ML-r2SCAN predicts that PrOSn (Pnma) has a bulk resistivity at room temperature of 48 μΩ-cm.
ML-r2SCAN predicts that Mn2Be6Si (P-3m1) has a bulk resistivity at room temperature of 24.0 μΩ-cm.
ML-r2SCAN predicts that BaTa27ZnAs4 (P-31m) has a bulk resistivity at room temperature of 98 μΩ-cm.
ML-r2SCAN gives LaCo2Cu3 (P6/mmm) a bulk resistivity at room temperature of 31.0 μΩ-cm.
ML-PBEsol predicts that NiBi (Pnma) has a bulk resistivity at room temperature of 17.4 μΩ-cm.
ML-r2SCAN gives Ni3Be2Si2 (R3m) a bulk resistivity at room temperature of 8.3 μΩ-cm.
ML-r2SCAN predicts that SrY3In10 (Pmmn) has a bulk resistivity at room temperature of 29.8 μΩ-cm.
ML-PBEsol predicts that SrTh5Sb3 (Pm) has a bulk resistivity at room temperature of 78 μΩ-cm.
ML-r2SCAN gives Y5Zn7SnRuPt2 (P-62m) a bulk resistivity at room temperature of 62 μΩ-cm.
ML-r2SCAN predicts that TbHfMg2Sn2Pt (Cc) has a bulk resistivity at room temperature of 46.2 μΩ-cm.
ML-r2SCAN predicts that Y2Li (Pnma) has a bulk resistivity at room temperature of 118 μΩ-cm.
ML-r2SCAN predicts that Y5Zn3Ga2Cu5 (Pnma) has a bulk resistivity at room temperature of 73 μΩ-cm.